Estimated by a model fitted to DFT

film of rhombohedral Ba3As2O8 (0001) on rock-salt KI (110) by surrogate r²SCAN+rVV10 -> separation work 0.4 J m-2
film of cubic KMgF3 (110) on cubic CdS (110) by surrogate r²SCAN+rVV10 -> separation work 0.8 J m-2
R-3m Ba2NF(01-12) on P-4m2 AlInP2(100) [zincblende (110)] by surrogate r²SCAN+rVV10 -> separation work 0.5 J m-2
film of orthorhombic GaO2H (100) on matlockite-type PbBrF (001) by surrogate r²SCAN+rVV10 -> separation work 0.2 J m-2
CuPd (110)/B-terminated MoB2 (0001) interface by surrogate r²SCAN+rVV10 (remark: this method has passed no lab check, and failed one on pairs that react) -> ideal work of separation (W_sep) 3.6 J m-2
Zn (0001)/zinc blende-type BN (110) interface by surrogate r²SCAN+rVV10 (remark: this method failed its lab check) -> ideal work of separation (W_sep) 0.6 J m-2
film of fcc Al (110) on monoclinic LuTaO4 (010) by surrogate r²SCAN+rVV10 (remark: this method failed a lab check: work of separation) -> separation work 0.8 J m-2
film of orthorhombic Ag3PSe4 (010) on tetragonal TeO2 (110) by surrogate r²SCAN+rVV10 -> separation work 0.5 J m-2
film of hexagonal NiSb (10-11) on orthorhombic BiF3 (100) by surrogate r²SCAN+rVV10 (remark: this method failed a lab check: work of separation) -> separation work 0.7 J m-2
film of hexagonal MgB2 (0001) on cubic SrHg (110) by surrogate r²SCAN+rVV10 -> separation work 2.6 J m-2
film of hexagonal C (0001) on tetragonal Sr2Nb5O9 (001) by surrogate r²SCAN+rVV10 -> separation work 0.9 J m-2
Fd-3m Mg2GeO4(111) on Fddd Ag2SO4(001) by surrogate r²SCAN+rVV10 -> separation work 1.8 J m-2
Cu (001)/ZrSi2 (001) interface by surrogate r²SCAN+rVV10 (remark: this method has passed no lab check, and failed one on pairs that react) -> ideal work of separation (W_sep) 3 J m-2
film of cubic RbF (100) on PbFCl-type CaHBr (001) by surrogate r²SCAN+rVV10 -> separation work 0.2 J m-2
film of tetragonal Y2BiO2 (103) on fluorite CaF2 (110) by surrogate r²SCAN+rVV10 (remark: this method failed a lab check: work of separation) -> separation work 0.9 J m-2
Fm-3m Rh(100) on Pnnm RuP2(010) by surrogate r²SCAN+rVV10 (remark: this method failed a lab check: work of separation) -> separation work 4.1 J m-2
film of tetragonal Ta2Ni (110) on cubic LuMg (100) by surrogate r²SCAN+rVV10 -> separation work 3.7 J m-2
film of tetragonal TiAl (001) on fcc Rh (100) by surrogate r²SCAN+rVV10 -> separation work 6.6 J m-2
film of orthorhombic AlGaN2 (100) [wurtzite (11-20)] on rhombohedral MnTiO3 (01-12) by surrogate r²SCAN+rVV10 -> separation work 3.2 J m-2
film of orthorhombic Nb2B3 (010) on orthorhombic FeSe2 (010) by surrogate r²SCAN+rVV10 (remark: this method failed a lab check: work of separation) -> separation work 2.4 J m-2
R-3c InF3(10-14) on Fm-3m K2S(110) by surrogate r²SCAN+rVV10 -> separation work 1.6 J m-2
Be (0001)/α-cristobalite-type SiO2 (111) interface by surrogate r²SCAN+rVV10 (remark: this method failed a lab check: a work of adhesion's change between two substrates) -> ideal work of separation (W_sep) 0.5 J m-2
Fm-3m HgPo(100) on P42/mnm RuO2(110) by surrogate r²SCAN+rVV10 -> separation work 1.3 J m-2
Fd-3m SrPd2(111) on F-43m SiGe(110) by surrogate r²SCAN+rVV10 (remark: this method failed a lab check: work of separation) -> separation work 2.1 J m-2